RaSc2O4 [Cmcm]
functional: ML-PBE0
predicted E_gap with SO coupling: 4.92 eV